ML estimates

[ML-r2SCAN+U] Ba2Co2PaO6 in I-42m: modulus of rigidity (G) = 44.0 GPa
[ML-DFT (r2SCAN)] GaSi7Zr4 in Imm2: modulus of rigidity (G) = 97 GPa
[ML-DFT (r2SCAN)] Li4Si2O7 in C2221: modulus of rigidity (G) = 35.4 GPa
[ML-DFT (r2SCAN)] Cu6Mg4VW in Cmc21: modulus of rigidity (G) = 46.3 GPa
[ML-DFT (r2SCAN)] Ba3PdIn in C2/m: modulus of rigidity (G) = 7.8 GPa
[ML-DFT (r2SCAN)] Co10GaB3 in Fm-3m: modulus of rigidity (G) = 82 GPa
[ML-DFT (r2SCAN)] AlSn2Ti4V in I4/mcm: modulus of rigidity (G) = 62 GPa
[ML-r2SCAN+rVV10] P2RhS3Y6 in C2/m: modulus of rigidity (G) = 53 GPa